Y5Pt2Bi (I4/mcm, #140), (211)-oriented surface | ML-r2SCAN | surface energy σ 0.99 J/m2
SrTi0.5Hf0.5O3/KSb0.75Nb0.25O3 interface (substrate: LaScO3(001)) | an ML model of a dielectric-dependent hybrid + SOC (remark: this method failed a lab check) | ΔEc (KNb0.25Sb0.75O3 relative to SrHf0.5Ti0.5O3) -2.20 eV
La2Ti9Cu13Si2 (Imm2), (101) surface | ML-r2SCAN | DFT-r2SCAN NH3 adsorption energy -1.25 eV
film of orthorhombic FeAl3Si2(110) on cubic Dy2O3(110) | ML-r2SCAN+rVV10 with HSE06 band edges (remark: this method failed a lab check; 4f levels left out) | Ec − EF at the interface 1.15 eV
KBa2C12H3 (P21/c, #14) | ML-r2SCAN | unscreened plasma frequency 3.44 eV
R-3m Bi2Se3(0001) on P63mc CuI(10-10) | ML-r2SCAN+rVV10 (remark: this method failed a lab check) | work per unit area to separate the interface into two free surfaces 0.23 J/m2
Au(111) bonded to wurtzite-structured AlN(11−20) | ML-r2SCAN+rVV10 with HSE06 band edges | Ec − EF at the interface 3.31 eV
Sr2PdRhO6 (C2/m, #12) | ML-r2SCAN | shear modulus μ 50 GPa
ordered Mg0.25Cd0.25Zn0.5S (I-42m, #121) | ML-r2SCAN+rVV10 | enthalpy of formation -1.08 eV per atom
Ir(111) on GaN(10−10) (wurtzite structure) | ML-r2SCAN+rVV10 with HSE06 band edges | Ec − EF at the interface 1.67 eV
ScZrNi2Al4 (Amm2, #38) | ML-r2SCAN | predicted bandgap energy 0.00 eV
Mn/HfSiO4 gate stack | ML-r2SCAN (remark: a learned potential made the glass; this method failed a lab check) | effective work function of the metal on the dielectric 4.35 eV